# Approximate values from a learned model for known or invented materials

We ran ML-r2SCAN meta-GGA on a single rhodium impurity atom in Ga [I4/mmm] and found that its heat of solution with respect to the pure elemental solute is -1.2 eV. When MoCr2Si6 [C222] is calculated with ML-r2SCAN meta-GGA, the hole effective mass is 0.9 m_0. When glassy AlScON (35.6 at.% Al, 7.3 at.% Sc, 42.9 at.% O and 14.3 at.% N) is calculated with ML-r2SCAN+rVV10 (remark: a learned potential made the glass), the density ρ is 3.2 g/cm3. We ran ML-r2SCAN meta-GGA on PtSn deposited on CdS(10-10) and found that its interfacial energy σ is 0.9 J m-2. When CHf9O24Si2 [I-42m] is calculated with ML-r2SCAN meta-GGA, the compression modulus is 217 GPa. When monolayer BiOI on TaSe2 is calculated with ML-r2SCAN+rVV10, the unrelaxed W_sep is 0.2 J m-2. When amorphous Si51Na30Zr19 oxide is calculated with ML-r2SCAN+rVV10 (remark: a learned potential made the glass), the modulus of elasticity is 63 GPa. When melt-quenched amorphous W-Ni-Mo (33 at.% Ni and 18 at.% Mo, balance W) is calculated with ML-r2SCAN meta-GGA (remark: a learned potential made the glass), the formation energy per atom is 0.3 eV atom⁻¹. When melt-quenched amorphous Co-Al-La (18 at.% Al and 14 at.% La, balance Co) is calculated with ML-r2SCAN meta-GGA (remark: a learned potential made the glass), the density ρ is 7.0 g/cm3. We ran ML-r2SCAN+rVV10 with HSE06 band edges on the TiSe2–1L-ZrS2 interface (remark: this method failed a lab check) and found that its Schottky barrier height for electrons is 0.5 eV. We ran ML-r2SCAN with HSE06 band edges on P_Ge in CuDy3GeSe7 [P63] (at the defect's most favorable μ limit) (remark: further charges may be stable) and found that its defect formation enthalpy with the Fermi energy at midgap is 0.7 eV. When monoclinic As2Te3(201)/cubic BN(110) is calculated with ML-r2SCAN+rVV10 with HSE06 band edges, the ΔE_v (As2Te3 relative to BN) is 2.8 eV.